Learned estimates of DFT results for possibly hypothetical materials (not first-principles results).

When the (111) surface of NbW3 [Fm-3m] is calculated with ML-r2SCAN meta-GGA, the tensile surface stress averaged over directions is 2.72 N/m. We ran ML-r2SCAN meta-GGA on a tetragonal CaMg$_3$Ti$_{16}$Be$_{18}$B$_{12}$N$_6$(314) slab [I4/mmm] and found that its tensile surface stress averaged over directions is 1.45 N/m. When the (130) surface of SrBi6O4(PO4)4 [P21/c] is calculated with ML-r2SCAN meta-GGA, the tensile surface stress averaged over directions is 0.33 N/m. We ran ML-r2SCAN meta-GGA on the (100) surface of cubic strontium palladium sulfide (SrPd$_3$S$_4$) [Pm$\bar{3}$n] and found that its tensile surface stress averaged over directions is 0.41 N/m. When a monoclinic AuNb(PO$_4$)$_2$(100) slab [C2/m] is calculated with ML-r2SCAN meta-GGA, the tensile surface stress averaged over directions is 0.04 N/m. We ran ML-r2SCAN meta-GGA on an orthorhombic rhodium orthovanadate(041) slab [Cmcm] and found that its tensile surface stress averaged over directions is 0.92 N/m. When an orthorhombic SrAs$_2$Se$_4$(001) slab [Cccm] is calculated with ML-r²SCAN+rVV10, the tensile surface stress averaged over directions is 0.12 N/m. When the (100) surface of TlGaSe2 [I4/mcm] is calculated with ML-r²SCAN+rVV10, the tensile surface stress averaged over directions is 0.34 N/m. When the ($\bar{1}$12) surface of triclinic bismuth niobium oxide (Bi$_3$NbO$_7$) [P$\bar{1}$] is calculated with ML-r2SCAN meta-GGA, the tensile surface stress averaged over directions is 0.16 N/m. When the (111) surface of cubic hafnium indium nitride (Hf$_6$In$_2$N) [Fm$\bar{3}$m] is calculated with ML-r2SCAN meta-GGA, the tensile surface stress averaged over directions is 1.44 N/m. We ran ML-r2SCAN meta-GGA on the (110) surface of monoclinic zinc iron plutonium oxide (ZnFePuO$_6$) [P2$_1$] and found that its tensile surface stress averaged over directions is 0.82 N/m. When the (310) surface of Cs3MgF5 [I4/mcm] is calculated with ML-r2SCAN meta-GGA, the tensile surface stress averaged over directions is 0.05 N/m.